InP1−xSbx (x = 0.3125)/MgSe1−xTex (x = 0.125) heterojunction, coherently strained to (001)-oriented GaAs0.375Sb0.625; ML-HSE06 + SOC (remark: this method failed a lab check); VBO (InP0.6875Sb0.3125 − MgSe0.875Te0.125): 1.60 eV
indium phosphide/InxAl1−xAs (x = 0.9375) heterojunction, coherently strained to (001)-oriented In0.375Ga0.625As; ML-HSE06 + SOC (remark: this method failed a lab check); VBO (InP − In0.9375Al0.0625As): -0.55 eV
Al0.125Ga0.875As0.375Sb0.625/In0.6875Ga0.3125As0.125P0.875 heterojunction, coherently strained to (001)-oriented InP; ML-HSE06 + SOC (remark: this method failed a lab check); VBO (Al0.125Ga0.875As0.375Sb0.625 − In0.6875Ga0.3125As0.125P0.875): 0.74 eV
ZnxCd1−xS (x = 0.375)/AlP1−xSbx (x = 0.125) heterojunction, coherently strained to (110)-oriented Ge; ML-HSE06 + SOC (remark: this method failed a lab check); VBO (Zn0.375Cd0.625S − AlP0.875Sb0.125): -1.15 eV
ZnO/In0.125Al0.5625Ga0.3125N on GaN(0001); ML-HSE06 + SOC (remark: this method failed a lab check); VBO (ZnO − In0.125Al0.5625Ga0.3125N): 0.32 eV
AlAs1−xSbx (x = 0.9375)/In0.6875Al0.3125As0.75Sb0.25 heterojunction, coherently strained to (001)-oriented InP; ML-HSE06 + SOC (remark: this method failed a lab check); VBO (AlAs0.0625Sb0.9375 − In0.6875Al0.3125As0.75Sb0.25): 0.16 eV
Si1−xGex (x = 0.1875)/Si1−xGex (x = 0.5) heterojunction, coherently strained to (110)-oriented Si0.875Ge0.125; ML-HSE06 + SOC (remark: this method failed a lab check); VBO (Si0.8125Ge0.1875 − Si0.5Ge0.5): -0.33 eV
ZnTe/InAs0.75P0.25 on InAs(001); ML-HSE06 + SOC (remark: this method failed a lab check); VBO (ZnTe − InAs0.75P0.25): -0.01 eV
Al0.3125Ga0.6875As/In0.6875Ga0.3125P on GaAs(110); ML-HSE06 + SOC (remark: this method failed a lab check); VBO (Al0.3125Ga0.6875As − In0.6875Ga0.3125P): 0.19 eV
In0.25Ga0.75P0.3125Sb0.6875/AlAs1−xSbx (x = 0.875) heterojunction, coherently strained to (001)-oriented In0.25Al0.75Sb; ML-HSE06 + SOC (remark: this method failed a lab check); VBO (In0.25Ga0.75P0.3125Sb0.6875 − AlAs0.125Sb0.875): 0.39 eV
germanium/Si1−xGex (x = 0.96875) heterojunction, coherently strained to (001)-oriented Zn0.875Cd0.125S; ML-HSE06 + SOC (remark: this method failed a lab check); VBO (Ge − Si0.03125Ge0.96875): 0.01 eV
InAs/GaAs0.1875Sb0.8125 on GaAs(001); ML-HSE06 + SOC (remark: this method failed a lab check); VBO (InAs − GaAs0.1875Sb0.8125): -0.60 eV
AlxGa1−xN (x = 0.375)/In0.125Al0.375Ga0.5N heterojunction, coherently strained to (0001)-oriented GaN; ML-HSE06 + SOC (remark: this method failed a lab check); VBO (Al0.375Ga0.625N − In0.125Al0.375Ga0.5N): -0.16 eV
CdxZn1−xO (x = 0.25)/gallium nitride heterojunction, coherently strained to (10−10)-oriented ZnO; ML-HSE06 + SOC (remark: this method failed a lab check); VBO (Cd0.25Zn0.75O − GaN): 0.10 eV
Al0.125Ga0.875As0.4375P0.5625/Zn0.25Cd0.625Mg0.125S heterojunction, coherently strained to (001)-oriented GaAs; ML-HSE06 + SOC (remark: this method failed a lab check); VBO (Al0.125Ga0.875As0.4375P0.5625 − Zn0.25Cd0.625Mg0.125S): 1.35 eV
InAs0.625P0.375/Cd0.5625Mg0.4375S on InP(001); ML-HSE06 + SOC (remark: this method failed a lab check); VBO (InAs0.625P0.375 − Cd0.5625Mg0.4375S): 1.63 eV